# Predictions of a model fitted to DFT for known or invented materials

Q: What does ML-r²SCAN+rVV10 with HSE06 band edges give for As2Se3(010) (P2_1/c) deposited on SnO(001) (P4/nmm)?
A: The Ev(As2Se3) - Ev(SnO) is -1.13 eV.

Q: What does ML-r²SCAN+rVV10 with HSE06 band edges give for Fm-3m Na2O(110) on C2/m Sb2AsS2(20-1)?
A: The Ev(Na2O) - Ev(Sb2AsS2) is -1.92 eV.

Q: What does ML-r²SCAN+rVV10 with HSE06 band edges give for RbF(100) (Fm-3m) deposited on CaWO4(001) (I4_1/a)?
A: The Ev(RbF) - Ev(CaWO4) is -0.68 eV.

Q: What does ML-r²SCAN+rVV10 with HSE06 band edges give for R-3m Cs2O(0001) on R-3m Bi2Te3(0001)?
A: The Ev(Cs2O) - Ev(Bi2Te3) is 0.65 eV.

Q: What does ML-r²SCAN+rVV10 with HSE06 band edges give for Pn-3m SiC2N4(110) on R3m InSe(0001)?
A: The Ev(SiC2N4) - Ev(InSe) is -1.95 eV.

Task: estimate the ML-r²SCAN+rVV10 with HSE06 band edges result for Pb2OClF(001) (Cmme) deposited on TaON(100) (P2_1/c).
Answer: Ev(Pb2OClF) - Ev(TaON) -0.13 eV

Q: What does ML-r²SCAN+rVV10 with HSE06 band edges give for Ba4Ta2O9(10-10) (P6_3/m) deposited on SrTiO3(100) (Pm-3m)?
A: The Ev(Ba4Ta2O9) - Ev(SrTiO3) is 0.35 eV.

Task: estimate the ML-r²SCAN+rVV10 with HSE06 band edges result for La2Si2O7(011) (P2_1/c) deposited on NaYS2(10-14) (R-3m).
Answer: Ev(La2Si2O7) - Ev(NaYS2) -1.73 eV

Q: What does ML-r²SCAN+rVV10 with HSE06 band edges give for BaTiO3(210) (P4mm) deposited on KTbS2(10-14) (R-3m) (remark: 4f levels left out)?
A: The Ev(BaTiO3) - Ev(KTbS2) is -1.17 eV.

Q: What does ML-r²SCAN+rVV10 with HSE06 band edges give for F-43m SiGe(110) on Fm-3m Ba2MgWO6(110)?
A: The Ev(SiGe) - Ev(Ba2MgWO6) is 3.88 eV.

Task: estimate the ML-r²SCAN+rVV10 with HSE06 band edges result for GaP(110) (F-43m) deposited on Ca3VN3(010) (Cmcm).
Answer: Ev(GaP) - Ev(Ca3VN3) -0.55 eV

Q: What does ML-r²SCAN+rVV10 with HSE06 band edges give for La2Hf2O7(110) (Fd-3m) deposited on GeF2(011) (P2_12_12_1)?
A: The Ev(La2Hf2O7) - Ev(GeF2) is -0.67 eV.

Task: estimate the ML-r²SCAN+rVV10 with HSE06 band edges result for ThO2(110) (Fm-3m) deposited on SrV2O6(001) (Pnma), lattice match 2.
Answer: Ev(ThO2) - Ev(SrV2O6) 0.61 eV

Task: estimate the ML-r²SCAN+rVV10 with HSE06 band edges result for BeO(11-20) (P6_3mc) deposited on Ca3AsN(110) (Pnma).
Answer: Ev(BeO) - Ev(Ca3AsN) -5.97 eV

Q: What does ML-r²SCAN+rVV10 with HSE06 band edges give for C(110) (Fd-3m) deposited on Bi2Te2Se(0001) (R-3m)?
A: The Ev(C) - Ev(Bi2Te2Se) is -1.00 eV.

Q: What does ML-r²SCAN+rVV10 with HSE06 band edges give for TlErS2(0001) (R-3m) deposited on Al2O3(100) (C2/m) (remark: 4f levels left out)?
A: The Ev(TlErS2) - Ev(Al2O3) is 3.83 eV.